Machine-learning estimates, not calculations

* cubic boron arsenide (F-43m), boron-site magnesium paired with boron-site copper: surrogate HSE06 binding energy (isolated defects minus complex) for Fermi energy at mid-gap -0.21 eV